# ML estimates for known or invented materials (not calculations)

As3 Bi1 S2 Sb2 Y8 (space group P2/m) by ML-r²SCAN+rVV10 => imaginary dielectric function ε$_2$ (interband only) at 0.75 eV 2.71
MgCu2-type BaRh$_2$ by ML-DFT (r2SCAN) => imaginary dielectric function ε$_2$ (interband only) at 0.75 eV 41.4
C31 Fe1 Li3 Mg1 Ni2 (space group P$\bar{4}$m2) by ML-DFT (r2SCAN) => imaginary dielectric function ε$_2$ (interband only) at 0.75 eV 6.8
Bi2 La4 O2 Sb3 (space group I4/mmm) by ML-r²SCAN+rVV10 => imaginary dielectric function ε$_2$ (interband only) at 0.75 eV 4.37